Surrogate-model predictions

Crystal  Theory  Remark  W_sep [J/m^2]
V₂GaC(0001)/SiO₂(001) [P4₁2₁2] stack  ML-r2SCAN+rVV10  this method failed a lab check: work of separation  2.9
Nb₃Pt(110)/Nb₃B₄(101) stack  ML-r2SCAN+rVV10  -  5.4
Ir(100)/CdCN₂(11-20) stack  ML-r2SCAN+rVV10  this method failed a lab check: work of separation  1.7
TaSi₂(0001)/RbHoSe₂(10-14) stack  ML-r2SCAN+rVV10  this method failed a lab check: work of separation  1
SnO₂(101)/LaBO₃(011) stack  ML-r2SCAN+rVV10  -  1.1
ZnAl₂O₄(001)–Fe(110) interface  ML-r2SCAN+rVV10  this method failed a lab check: a work of adhesion's change between two substrates  1.3
polar orthorhombic hafnia-structured ZrO₂(210)–Cu(111) interface  ML-r2SCAN+rVV10  this method failed a lab check: a work of adhesion's change between two substrates  1.1
ZrB₁₂(111)/Mg(10-10) stack  ML-r2SCAN+rVV10  -  3.9